# Learned estimates of DFT results for real and hypothetical materials (not first-principles results)

Crystal	Theory	Remark	Formation energy [eV/atom]
Ga0.61Al0.26Sc0.13O0.846N0.436 glass	ML-r2SCAN	a learned potential made the glass	-2.0